Properties predicted by machine learning (not simulated directly)

We ran ML-r2SCAN meta-GGA on a (1 1 0)-oriented surface of cubic PtTa intermetallic (space group Pm-3m, #221) and found that its adsorption energy of F by r2SCAN is -1.94 eV.
When the (110) surface of Ti6PdGe (space group Pm-3) is calculated with ML-RPBE, the adsorption energy of H by RPBE is -0.94 eV.
We ran ML-RPBE on the (0001) surface of RbV2S4 (space group R-3m) and found that its adsorption energy of S by RPBE is 0.68 eV.
When the (30-1) surface of Ca2Si2AsP3 (space group C2) is calculated with an ML model of the study of adsorption in HSE06 (starting from r2SCAN+rVV10's structures), the adsorption energy of O by HSE06 is -0.66 eV.
When a (1 0 1)-oriented surface of tetragonal HfTiInAl intermetallic (space group P4mm, #99) is calculated with an ML model of the study of adsorption in HSE06+D4 (starting from r2SCAN's structures), the adsorption energy of H by HSE06+D4 is -1.09 eV.
When the (100) surface of MgAl3Si4 (space group Im-3m) is calculated with ML-r2SCAN meta-GGA, the adsorption energy of O by r2SCAN is -1.72 eV.
When a (1 1 0)-oriented surface of tetragonal titanium sulfide (Ti5S4) (space group I4/m, #87) is calculated with an ML model of the study of adsorption in HSE06+D4 (starting from r2SCAN's structures), the adsorption energy of H by HSE06+D4 is -0.26 eV.
When a (12-31)-oriented surface of hexagonal Dy6Ga3Sn7 intermetallic (space group P-6, #174) is calculated with an ML model of the study of adsorption in HSE06+D4 (starting from r2SCAN's structures), the adsorption energy of S by HSE06+D4 is -2.42 eV.